* Sr-Pt-Zn compound Sr2PtZn in R3m, No. 160: ML-r2SCAN+rVV10 mean sound speed 1.58 km/s